Crystal & Space group & System & Method & Remark & Result \\
\hline
Zr solute in Ag at 550 K & - & - & ML-r2SCAN & - & GB segregation free energy -0.2 eV \\
Ag-Au-Al compound Ag$_{4}$Au$_{4}$Al & I4/mmm & - & ML-r2SCAN+rVV10 & - & B$_{0}$ 136 GPa \\
melt-quenched amorphous Ga$_{0.28}$Si$_{0.08}$Te$_{0.29}$Se$_{0.35}$ & - & - & ML-r2SCAN+D3 & a learned potential made the glass & E$_{form}$ -0.3 eV per atom \\
Sc$_{5}$Si$_{3}$/F-terminated diamond(001) metal-semiconductor junction & - & - & ML-r2SCAN with HSE06 band edges & this method failed a lab check & n-type Schottky barrier height 0.4 eV \\
Ba$_{2}$Ca$_{2}$CdHgN$_{4}$ & Cc & - & ML-r2SCAN & - & E$_{f}$ -0.5 eV per atom \\
VNbH₆O₈ & P6₃/mmc & vanadium antisite on the H site & ML-r2SCAN+rVV10 with HSE06 band edges & further charges may be stable & ε(0/-1) − E$_{v}$ 3.8 eV \\
Ni$_{3}$Sb$_{8}$Pd$_{9}$S$_{32}$ & P6$_{3}$/mcm & Pd vacancy defect & ML-r2SCAN+rVV10 with HSE06 band edges & further charges may be stable & ε(0/-1) − E$_{v}$ 0.5 eV \\
amorphous Ga49Zn28Sn13Hf10 oxide & - & - & ML-r2SCAN+rVV10 & a learned potential made the glass & E 116 GPa \\